* CsIOF₄ (Pnma): ML-r²SCAN+rVV10 estimated band gap 5.4 eV
* Hf₂Ga/AlGaSb₂(110) Schottky contact: ML-r²SCAN with HSE06 band edges (remark: this method failed a lab check) φ_Bn 0.3 eV
* Ce(001) on Li-ended LiAlO2(101) (γ-LiAlO2 structure): ML-r²SCAN+rVV10 with HSE06 band edges φ_Bn 1.3 eV
* Pt(001)/Fe2P-type Pd₂Si(112̄1) stack: ML-r²SCAN+rVV10 (remark: this method failed a lab check) work of separation 4.0 J/m²
* VAu2 on AlSb(001): ML-r²SCAN with HSE06 band edges (remark: this method failed a lab check) φ_Bn 1.1 eV
* CsGa2TaO6 (I41/a): ML-HSE06 hybrid DFT (remark: without LO-TO splitting) highest optical phonon frequency at Γ 927 cm-1
* WSe3O9 (P2/c): ML-GW (G0W0@r²SCAN) estimated band gap 4.7 eV
* SrHo₂CuO₅ (Pnma): ML-r2SCAN meta-GGA bulk modulus B_0 139 GPa
* SrRu₂Si₂ (I4/mmm): ML-r2SCAN meta-GGA electrical resistivity at 300 K 22 micro-ohm cm
* I41md NbAs(001) on Fd-3m Ge(100): ML-r²SCAN+rVV10 with HSE06 band edges (remark: this method failed a lab check) φ_Bn 0.7 eV
* HgZn3S4 (P-43m), Li on Hg's site: ML-r²SCAN with HSE06 band edges (remark: further charges may be stable) acceptor ionization energy (−/0) 0.1 eV
* Sr₃Si₆O₁₂N₂ (P3̄): ML-r2SCAN meta-GGA optical dielectric constant 2.9
* AlAs/In0.625Ga0.375As0.5P0.5 on GaAs(001): ML-HSE06 with spin–orbit coupling (remark: this method failed a lab check) hole barrier from AlAs into In₀.₆₂₅Ga₀.₃₇₅As₀.₅P₀.₅ -0.5 eV
* tetragonal FePt(100)/rhombohedral MgPdF₆(011̄2): ML-r²SCAN+rVV10 with HSE06 band edges (remark: this method failed a lab check) φ_Bn 1.0 eV
* ZrSiSe/monolayer SnSe contact: ML-r²SCAN+rVV10 work per unit area to rigidly separate the interface 0.4 J/m²
* junction between InₓGa₁₋ₓAs (x = 0.3125) and InₓGa₁₋ₓAs (x = 0.1875) on a (001) InP substrate: ML-HSE06 with spin–orbit coupling (remark: this method failed a lab check) electron barrier from In₀.₃₁₂₅Ga₀.₆₈₇₅As into In₀.₁₈₇₅Ga₀.₈₁₂₅As 0.1 eV